Estimates for ideal, clean interfaces

We ran estimated r²SCAN+rVV10 on CoPt(100) (P4/mmm)/La₃TaO₇(001) (Cmcm) (remark: this method failed a lab check: work of separation) and found that its work of separation (WoS) is 2.35 J/m^2.
When Nb₂B₃(010) (Cmcm)/CuAu(001) (P4/mmm) is calculated with estimated r²SCAN+rVV10, the work of separation (WoS) is 4.02 J/m^2.
We ran estimated r²SCAN+rVV10 on Ho(0001) (P6₃/mmc)/Ni₂Ge(100) (Pnma) and found that its work of separation (WoS) is 3.4 J/m^2.
We ran estimated r²SCAN+rVV10 on Pmn21 Te2SO7(110) on Pnma Sn2S3(001) and found that its work of separation (WoS) is 0.27 J/m^2.
We ran estimated r²SCAN+rVV10 on P63/mmc Co(10-10) on Cmcm DyCl3(010) (remark: this method failed a lab check: work of separation) and found that its work of separation (WoS) is 0.67 J/m^2.
We ran estimated r²SCAN+rVV10 on IrGe(101) (Pnma)/W₂B(101) (I4/mcm) and found that its work of separation (WoS) is 4.3 J/m^2.
When I4/mmm Y2BiO2(103) on P4/mbm V3B2(100) is calculated with estimated r²SCAN+rVV10, the work of separation (WoS) is 2.29 J/m^2.
When PdSi(101) (Pnma)/TaB₂(101̄2) (P6/mmm) is calculated with estimated r²SCAN+rVV10, the work of separation (WoS) is 3.12 J/m^2.